# Surrogate-model predictions for possibly hypothetical materials (not first-principles results)

We ran ML-r2SCAN on hexagonal barium tin oxide (Ba2Sn3O8) (P6_3mc, #186) (at a temperature of 300 K) and found that its isotope-pure lattice thermal conductivity (LTC) is 4.0 W/(m K).
When monoclinic strontium tin selenide (Sr2SnSe3) (C2/c, #15) is calculated with ML-r2SCAN+rVV10, the lattice contribution to the thermal conductivity at room temperature (directional average, single isotope per element, r2SCAN + BTE) is 1.37 W/(m K).
We ran ML-r2SCAN+rVV10 on monoclinic thallium yttrium actinium telluride (Tl3Y2AcTe6) (C2/m, #12) (temperature: 300) and found that its lattice contribution to the thermal conductivity at room temperature (directional average, single isotope per element, r2SCAN + BTE) is 0.83 W/(m K).
We ran ML-r2SCAN+rVV10 on rhombohedral yttrium indium sulfide (YInS3) (R3m, #160) (at a temperature of 300 K) and found that its isotope-pure lattice thermal conductivity (LTC) is 9.0 W/(m K).
When orthorhombic Sn2PN3 (Cmc2_1, #36) (at a temperature of 300 K) is calculated with ML-r2SCAN, the isotope-pure lattice thermal conductivity (LTC) is 11.6 W/(m K).
We ran ML-r2SCAN on monoclinic Ba2Ge(BO3)2 (C2/m, #12) (at a temperature of 300 K) and found that its isotope-pure lattice thermal conductivity (LTC) is 1.67 W/(m K).
We ran ML-r2SCAN on rhombohedral Be8Si2SnP3Au3Se11 (R3m, #160) and found that its lattice contribution to the thermal conductivity at room temperature (directional average, single isotope per element, r2SCAN + BTE) is 2.76 W/(m K).
We ran ML-r2SCAN+rVV10 on monoclinic MgSbTe3 (C2/c, #15) and found that its lattice contribution to the thermal conductivity at room temperature (directional average, single isotope per element, r2SCAN + BTE) is 0.99 W/(m K).
When triclinic Rb2MgMnBr4Cl2 (P1, #1) (at a temperature of 300 K) is calculated with ML-r2SCAN+U+rVV10, the isotope-pure lattice thermal conductivity (LTC) is 0.52 W/(m K).
When monoclinic tantalum titanium tin oxide (Ta4Ti3Sn7O24) (Pm, #6) (at a temperature of 300 K) is calculated with ML-r2SCAN+rVV10, the isotope-pure lattice thermal conductivity (LTC) is 1.88 W/(m K).
We ran ML-r2SCAN on monoclinic tin molybdenum oxide (SnMo2O8) (P2/c, #13) (at a temperature of 300 K) and found that its isotope-pure lattice thermal conductivity (LTC) is 7.1 W/(m K).
We ran ML-r2SCAN+rVV10 on monoclinic Cs4Rb8InB3As8 (C2/c, #15) (temperature: 300) and found that its lattice contribution to the thermal conductivity at room temperature (directional average, single isotope per element, r2SCAN + BTE) is 0.313 W/(m K).
We ran ML-r2SCAN on orthorhombic Be4Se3S (Pmmn, #59) and found that its lattice contribution to the thermal conductivity at room temperature (directional average, single isotope per element, r2SCAN + BTE) is 56 W/(m K).
When tetragonal calcium nickel oxide (CaNi2O3) (I4cm, #108) (temperature: 300) is calculated with ML-r2SCAN, the lattice contribution to the thermal conductivity at room temperature (directional average, single isotope per element, r2SCAN + BTE) is 7.8 W/(m K).
We ran ML-r2SCAN on triclinic Li3Ga(AlO3)2 (P-1, #2) (at a temperature of 300 K) and found that its isotope-pure lattice thermal conductivity (LTC) is 10.9 W/(m K).
We ran ML-r2SCAN+U on orthorhombic beryllium cadmium copper oxide (Be2CdCu3O6) (Fddd, #70) (at a temperature of 300 K) and found that its isotope-pure lattice thermal conductivity (LTC) is 7.6 W/(m K).
When orthorhombic barium erbium sulfide (BaEr2S4) (Pnma, #62) is calculated with ML-r2SCAN, the lattice contribution to the thermal conductivity at room temperature (directional average, single isotope per element, r2SCAN + BTE) is 3.5 W/(m K).
When orthorhombic potassium beryllium scandium sulfide (KBeScS3) (Cmcm, #63) (temperature: 300) is calculated with ML-r2SCAN+rVV10, the lattice contribution to the thermal conductivity at room temperature (directional average, single isotope per element, r2SCAN + BTE) is 3.5 W/(m K).
We ran ML-r2SCAN on monoclinic GeSn2TeS6 (C2/c, #15) (at a temperature of 300 K) and found that its isotope-pure lattice thermal conductivity (LTC) is 0.80 W/(m K).
When tetragonal MgGa3Co3Bi3P8O33 (P-42m, #111) (at a temperature of 300 K) is calculated with ML-r2SCAN+U, the isotope-pure lattice thermal conductivity (LTC) is 1.89 W/(m K).
We ran ML-r2SCAN on monoclinic Ag2InGaS2Se2 (Pm, #6) and found that its lattice contribution to the thermal conductivity at room temperature (directional average, single isotope per element, r2SCAN + BTE) is 0.70 W/(m K).
We ran ML-r2SCAN on Zr4InCu3O12 (C2) and found that its lattice contribution to the thermal conductivity at room temperature (directional average, single isotope per element, r2SCAN + BTE) is 2.90 W/(m K).
When Al6B3PC4 (Cmme) is calculated with ML-r2SCAN, the lattice contribution to the thermal conductivity at room temperature (directional average, single isotope per element, r2SCAN + BTE) is 31.6 W/(m K).
When GdC6N9 (Cmcm) (at 300 K) is calculated with ML-r2SCAN, the isotope-pure lattice thermal conductivity (LTC) is 1.63 W/(m K).
When ZnGaON (Pmc21) (at 300 K) is calculated with ML-r2SCAN, the isotope-pure lattice thermal conductivity (LTC) is 42 W/(m K).
When monoclinic barium yttrium bismuth oxide (Ba2YBiO6) (C2/m, #12) (at a temperature of 300 K) is calculated with ML-r2SCAN, the isotope-pure lattice thermal conductivity (LTC) is 1.68 W/(m K).
When cubic yttrium indium aluminum phosphide (YIn7Al24P32) (P-43m, #215) (at a temperature of 300 K) is calculated with ML-r2SCAN+rVV10, the isotope-pure lattice thermal conductivity (LTC) is 22.1 W/(m K).
When GeTe2 (P21/c) (temperature: 300) is calculated with ML-r2SCAN, the lattice contribution to the thermal conductivity at room temperature (directional average, single isotope per element, r2SCAN + BTE) is 0.55 W/(m K).
We ran ML-r2SCAN+rVV10 on tetragonal Be4Te3S (P-4m2, #115) and found that its lattice contribution to the thermal conductivity at room temperature (directional average, single isotope per element, r2SCAN + BTE) is 49 W/(m K).
We ran ML-r2SCAN on monoclinic Ag2AlBS4 (C2/c, #15) and found that its lattice contribution to the thermal conductivity at room temperature (directional average, single isotope per element, r2SCAN + BTE) is 0.78 W/(m K).
When monoclinic UTl2Co2AgF16 (Cc, #9) (at a temperature of 300 K) is calculated with ML-r2SCAN+U, the isotope-pure lattice thermal conductivity (LTC) is 0.62 W/(m K).
We ran ML-r2SCAN+U on tetragonal strontium vanadium molybdenum fluoride (Sr3V5Mo2F34) (P-4m2, #115) (at a temperature of 300 K) and found that its isotope-pure lattice thermal conductivity (LTC) is 0.91 W/(m K).